Rough figures, taken from calculations and perturbed at random

* 4H-SiC, complex of fluorine at an interstitial site and chlorine on the carbon site (F_i–Cl_C): approximate hybrid DFT (HSE06) trap level E_t − E_v (0/-) 2.98 eV
* monoclinic ZrO2 (P21/c), complex of strontium on the zirconium site and niobium on the zirconium site (SrZr–NbZr): approximate hybrid DFT (HSE06) trap level E_t − E_v (-/2-) 4.21 eV
* alpha-quartz SiO2 (P3221), complex of zirconium on the silicon site and sulfur on the oxygen site (ZrSi–SO): approximate hybrid DFT (HSE06) (remark: S_O–Zr_Si(+3) may not be converged; S_O(+2) may not be converged; the host may rearrange around S_O(+2)) binding energy (> 0 is attractive) for S_O^{2+} + Zr_Si^{0} + h⁺ → (S_O-Zr_Si)^{3+} 2.34 eV
* ZrHfO4 (Pc), complex of titanium on the hafnium site and aluminum on the zirconium site (TiHf–AlZr), an ordered alloy: approximate hybrid DFT (HSE06) (remark: the host may rearrange around Al_Zr–Ti_Hf(+2); the host may rearrange around Al_Zr(+1); the host may rearrange around Ti_Hf(+2)) binding energy (> 0 is attractive) for Fermi level at the host's own trapped hole's level -0.14 eV
* corundum (Al2O3), complex of germanium on the aluminum site and carbon on the aluminum site (GeAl–CAl): approximate hybrid DFT (HSE06) (remark: C_Al–Ge_Al(-2) has rearranged away from the named sites; the host may rearrange around C_Al–Ge_Al(-2); C_Al–Ge_Al(-3) has rearranged away from the named sites; the host may rearrange around C_Al–Ge_Al(-3)) trap level E_t − E_v (2-/3-) 6.19 eV
* baddeleyite-type HfO2, complex of titanium on the hafnium site and carbon on the oxygen site (TiHf–CO): approximate hybrid DFT (HSE06) (remark: some electrons of C_O–Ti_Hf(-3) may be the host's own) binding energy (> 0 is attractive) for C_O^{2-} + Ti_Hf^{-} → (C_O-Ti_Hf)^{3-} -0.4 eV
* argutite (GeO2), complex of nitrogen on the oxygen site and nitrogen on the oxygen site (NO–NO): approximate hybrid DFT (HSE06) trap level E_t − E_v (2+/0) 1.28 eV
* wurtzite GaN, diffusion of interstitial tin, q=+2: approximate hybrid DFT (HSE06) migration energy barrier E_m parallel to the (0 0 1) plane 1.36 eV